Task: estimate the ML-r2SCAN result for the (213̄0) facet of trigonal Cr1 Ge3 Ti4 [P3̄1m, trigonal].
Answer: surface formation energy 1.88 J m-2

Task: estimate the ML-HSE06 on a learned potential's paths result for bismuth diffusion via vacancies in monoclinic Bi3 La1 O8 Te1 [Cm, monoclinic] (ion charge: 3, path: the easiest).
Answer: migration barrier 1.51 eV